1. RbNaTiO3 (C2/c), at 300 K: ML-r2SCAN isotopically pure lattice thermal conductivity 4.1 W/(m K)
2. orthorhombic Ba₃S₄I₂ (Pmm2), at T = 300 K: ML-r2SCAN+rVV10 isotopically pure lattice thermal conductivity 0.97 W/(m K)